Approximate values from a learned model:

With ML-r²SCAN, we obtain for Y2CoPdC (P4/mmm) a transverse sound velocity of 2.91 km/s.
With ML-r²SCAN, we obtain for tetragonal In3ZnSr4 (P4/mmm) a reflectivity at 633 nm of 62.2 %.
With ML-r2SCAN+rVV10, we obtain for trigonal Ge3SiTe5 (P31m) an elastic stiffness C13 of 19 GPa.
Calculations on tetragonal NbHoBa2O6 (I4/m) with ML-r²SCAN yield an electron effective mass mn* (density of states) of 2.35 m_e.